ML-r²SCAN gives Li in Au at 400 K a grain-boundary segregation free energy ΔG_seg of -0.1 eV. ML-r²SCAN predicts that Co in hcp Co at 750 K has a grain-boundary segregation free energy ΔG_seg of -0.1 eV. ML-r²SCAN gives Ru in the Rh matrix (T = 600 K) a grain-boundary segregation free energy ΔG_seg of -0.1 eV. ML-r²SCAN gives Be in the Mo matrix (T = 450 K) a grain-boundary segregation free energy ΔG_seg of -1.4 eV. ML-r²SCAN predicts that Be in the Mo matrix (T = 750 K) has a grain-boundary segregation free energy ΔG_seg of -1.3 eV. ML-r²SCAN predicts that Cl in the Au matrix (T = 550 K) has a grain-boundary segregation free energy ΔG_seg of -0.5 eV. ML-r²SCAN predicts that Ta in Au at 500 K has a grain-boundary segregation free energy ΔG_seg of -0.2 eV. ML-r²SCAN gives Ir in the Mo matrix (T = 450 K) a grain-boundary segregation free energy ΔG_seg of -1.3 eV. ML-r²SCAN predicts that Nb in Ir at 550 K has a grain-boundary segregation free energy ΔG_seg of -0.3 eV. ML-r²SCAN predicts that Bi in the Pt matrix (T = 550 K) has a grain-boundary segregation free energy ΔG_seg of -0.7 eV. ML-r²SCAN predicts that Ti in the Cu matrix (T = 700 K) has a grain-boundary segregation free energy ΔG_seg of -0.4 eV. ML-r²SCAN gives Na in the Ru matrix (T = 500 K) a grain-boundary segregation free energy ΔG_seg of -1.0 eV. ML-r²SCAN predicts that Tc in the Ni matrix (T = 400 K) has a grain-boundary segregation free energy ΔG_seg of -0.2 eV. ML-r²SCAN predicts that Tc in the Co matrix (T = 600 K) has a grain-boundary segregation free energy ΔG_seg of -0.2 eV. ML-r²SCAN gives Br in Ni at 700 K a grain-boundary segregation free energy ΔG_seg of -1.3 eV. ML-r²SCAN gives Mg in the Co matrix (T = 600 K) a grain-boundary segregation free energy ΔG_seg of -0.5 eV.